Calculated results with some random noise added

| Formula | Symmetry | Case | Theory | Remark | Result |
|---|---|---|---|---|---|
| theta-aluminum oxide | C2/m, monoclinic | pair made of O-site F and an Al vacancy defect | approximate HSE06 hybrid DFT | - | transition level above valence band (-1/-2) 1.14 eV |
| cuprite (copper(I) oxide) | - | pair made of O-site Cl and Cu-site Mg | approximate HSE06 hybrid DFT | Cl_O–Mg_Cu can rearrange into a lower defect; the host may rearrange around Cl_O(-1) | binding energy (positive if they attract) (Cl_O(-1) + Mg_Cu(0) → Cl_O–Mg_Cu(-1)) 0.89 eV |
| α-quartz silicon dioxide | - | pair made of O-site C and Si-site C | approximate HSE06 hybrid DFT | - | transition level above valence band (+1/0) 3.48 eV |
| h-BN | P63/mmc | O on N's site next to a vacancy of N | approximate HSE06 hybrid DFT | O_N–v_N(+1) has rearranged away from the named sites; O_N–v_N can rearrange into a lower defect | binding energy (positive if they attract) (between neutral defects) -0.39 eV |
| hexagonal La2O3 | P-3m1 | interstitial H next to interstitial O | approximate HSE06 hybrid DFT | - | binding energy (positive if they attract) (H_i(+1) + O_i(+1) → H_i–O_i(+2)) -0.09 eV |
| diamond cubic Si | Fd-3m | Se on Si's site next to interstitial F | approximate HSE06 hybrid DFT | - | binding energy (positive if they attract) (Se_Si(0) + F_i(+1) → Se_Si–F_i(+1)) 2.01 eV |
| HfSiO4 | I41/amd | vacancy of O next to a vacancy of Si | approximate HSE06 hybrid DFT | the host may rearrange around v_O–v_Si(-4); v_O–v_Si(-4) may not be converged; v_O–v_Si can rearrange into a lower defect | transition level below conduction band (-3/-4) 0.51 eV |
| zincblende gallium(III) arsenide | - | pair made of a Ga-on-As antisite defect and As-site Si | approximate HSE06 hybrid DFT | - | binding energy (positive if they attract) (Ga_As(-1) + Si_As(-1) → Ga_As–Si_As(-2)) 0.06 eV |